Learned estimates of DFT results for possibly hypothetical materials:

At the ML-r2SCAN level, orthorhombic Ni2Pt5Si (No. 55) shows a ρ(300 K) of 27.9 μΩ·cm.
According to ML-r2SCAN, tetragonal Ta3Ti (No. 139) has a ρ(300 K) of 38.2 μΩ·cm.